Estimates, from a fitted model

compound | ML-estimated Debye temperature Θ_D [K]
Cu2Sn: 290
CsScS2: 290
Eu0.94Sr0.06Zn0.6Sb2: 200
BFS: 220
ZrCl1.88I0.12: 250
Mn2SeO4: 360
Ag4As2Fe: 190
tetragonal Y2Ge5Au3 [#128]: 230
Mg2Ag3SbO6: 360
SrTl2SnS4: 180
HfPRh: 380
Ni0.05Sn0.9Ge0.1Te3: 160
S0.7O0.3: 190
LaGa2Rh3: 390
ScCoSb: 340
CeZn2Si0.9Ge1.1: 320
Ti2Pt: 340
SrCu3Ru4O12: 500
ScAg2.4Rh0.6B: 290
EuTe3: 160
YbMg2As2: 310
Y2Ge2Se7: 220
BaCr2P2: 350
Gd3Os2Si3: 290
Zn2TlGaSe4: 200
hexagonal Ca0.52Sr0.48Pb3 [#194]: 130
LaGd3Cr4O12: 530
Sr2V2As2OF2: 300
Rb2Ge8Cu2O19: 360
EuTl5: 100
VSi2As2: 450
hexagonal Ir0.3Os0.7 [#194]: 450